Learned estimates of DFT results for possibly hypothetical materials (not calculations)

Formula, Space group, System, Theory, Remark, Result
VGe2 on ZnO(000-1), -, -, ML-r²SCAN with HSE06 band edges, this method failed a lab check, n-SBH 0.12 eV
Fm-3m YSb(100) on I41/amd ScVO4(101), -, -, ML-r²SCAN+rVV10 with HSE06 band edges, this method failed a lab check, n-SBH 0.34 eV
Pd5Ir, P-62m, -, ML-DFT (r2SCAN), -, formation energy from the elements 0.08 eV per atom
lanthanum disulfide, "Pnma, orthorhombic", "nitrogen dopant on a sulfur site (N_S), at the allowed chemical potentials that minimize its formation energy", ML-r²SCAN with HSE06 band edges, further charges may be stable, formation energy for E_F in the middle of the band gap 3.00 eV